Machine-learning estimates, not calculations

2H-tungsten diselenide, pair made of K at the W position and N at the Se position (K_W–N_Se) / estimated HSE06 / complex binding energy for K_W^{×} + N_Se^{×} → (K_W–N_Se)^{×} (> 0 is attractive): 1.24 eV
α-Al2O3 (space group R-3c), Y on Al's site next to interstitial N / surrogate HSE06 / complex binding energy for Y_Al^{×} + N_i^{×} → (Y_Al–N_i)^{×} (> 0 is attractive): 0.31 eV
A-type lanthanum oxide, pair made of S at the O position and Cr in an interstitial position (S_O–Cr_i) / ML-HSE06 / complex binding energy for E_F at midgap (> 0 is attractive): 0.61 eV
2H-molybdenum disulfide, pair made of Ti at the Mo position and W at the Mo position (Ti_Mo–W_Mo) / ML-HSE06 / complex binding energy for Ti_Mo′ + W_Mo^{×} → (Ti_Mo–W_Mo)′ (> 0 is attractive): -0.1 eV
wurtzite gallium nitride, pair made of F at the N position and Li in an interstitial position (F_N–Li_i) / estimated HSE06 / complex binding energy for F_N^{×} + Li_i^{•} → (F_N–Li_i)^{•} (> 0 is attractive): 0.44 eV
zircon-type hafnium silicate, pair made of Cl at the O position and a Hf interstitial (Cl_O–Hf_i) / ML-predicted HSE06 / complex binding energy for E_F at the CBM (> 0 is attractive): 0.34 eV
4H-silicon carbide (space group P63mc, #186), pair made of Nb at the C position and O at the C position (Nb_C–O_C) / ML-HSE06 / complex binding energy for Nb_C^{•} + O_C^{••} → (Nb_C–O_C)^{•••} (> 0 is attractive): -0.27 eV
diamond cubic Si (space group Fd-3m), Ge on Si's site next to Pt on Si's site / estimated HSE06 / complex binding energy for Ge_Si^{×} + Pt_Si^{•} → (Ge_Si–Pt_Si)^{•} (> 0 is attractive): 0.06 eV